Machine-learning estimates, not calculations

1. monoclinic HfO2, Be on Hf's site next to a vacancy of Hf: ML-predicted HSE06 (remark: shallow levels aren't counted) -5/-6 level, VBM-referenced 2.85 eV